Estimated by a model fitted to DFT

ML-HSE06 gives a nearest-neighbor As_B–Ca_B pair in h-BN (remark: shallow levels aren't counted) a transition level ε(+1/+2) measured down from the CBM of 4.88 eV.